Estimated by a model fitted to DFT

Q: What does ML-predicted HSE06 give for Al at a site normally held by Zn paired with one Zn atom in an interstitial position at nearest-neighbour distance in wurtzite ZnO (space group P63mc)?
A: The pair binding energy at total charge +3 is -1.08 eV.

Q: What does ML-estimated HSE06 give for the Mg_Be substitutional defect and B substituting for Be side by side in wurtzite BeO?
A: The binding energy of the complex formed via B_Be(-1) + Mg_Be(0) → B_Be–Mg_Be(-1) is 0.75 eV.